Surrogate-model predictions

Compound & Method & Remark & Work of separation [J/m²] \\
\hline
tetragonal Y2BiO2(001)/cubic Ge(100) stack & ML-predicted r²SCAN+rVV10 & this method failed a lab check: work of separation & 2.7 \\